formula; space group; case; theory; remark; result
monoclinic MnSi2TeO6; No. 15; -; ML-r²SCAN; -; high-frequency dielectric constant ε_∞ 3.51
monolayer α-In2Se3 (octahedral In down) on Ru(11-20); -; -; ML-r2SCAN+rVV10 with HSE06 band edges; this method failed a lab check; Schottky barrier height for electrons -0.05 eV
monoclinic ZnSbF6; No. 6; F vacancy diffusion, ion charge: -1, path: the easiest; ML-r2SCAN on a learned potential's paths; -; migration energy barrier 0.26 eV
La3TaO7(110) (Cmcm) on an AgScSe2(0001) (P-3m1) substrate; -; -; ML-r2SCAN+rVV10; this method failed a lab check; W_sep 1.36 J m-2
TiGa3(112) (I4/mmm)/Pb3O4(100) (Pbam) contact; -; -; ML-r2SCAN+rVV10 with HSE06 band edges; this method failed a lab check; Schottky barrier height for electrons 0.12 eV
CoSi(110) (P2_13)/HfO2(111) (Fm-3m) contact; -; -; ML-r2SCAN+rVV10 with HSE06 band edges; this method failed a lab check; Schottky barrier height for electrons 1.75 eV
trigonal SrMn(NO3)2; No. 163; -; ML-r2SCAN+U, with HSE06's ε∞; -; static relative permittivity 8.2
FeNi3(100) (Pm-3m)/La2O2Te(101) (I4/mmm) contact; -; -; ML-r2SCAN+rVV10 with HSE06 band edges; this method failed a lab check; Schottky barrier height for electrons 1.30 eV
monoclinic K3La2YO6 (potassium lanthanum yttrium oxide); No. 12; -; ML-r²SCAN; -; CBM effective mass 0.84 mₑ
orthorhombic NaFe2GeN (011) surface; No. 63; -; ML-r²SCAN; -; surface energy γ 1.14 J m-2
CuZrB metallic glass (atomic ratio Cu:Zr:B = 65:20:15); -; -; ML-r²SCAN; a learned potential made the glass; energy of formation -0.08 eV/atom
monoclinic Cs4Li4Cu2Al2Se5S3; No. 5; -; ML-r²SCAN; -; r2SCAN high-frequency relative permittivity 4.40